Cd$_2$Pt$_2$Au intermetallic (space group Immm) by ML-DFT-r2SCAN -> unscreened plasma energy of the conduction electrons 6.09 eV
IrFrTeO$_6$ (space group Imma), 300 K by ML-DFT-r2SCAN -> lattice thermal conductivity at a grain size of 100 nm 4.27 W/(m·K)
AlReMo2As4 (space group P-42m) by ML-DFT-r2SCAN -> Im(ε) at 633 nm 17.0
F-43m AlSb(110) on R-3m NiBr2(0001) by ML-r²SCAN+rVV10 with HSE06 band edges -> conduction band offset ΔE$_c$ (positive if lower in NiBr$_2$) 0.10 eV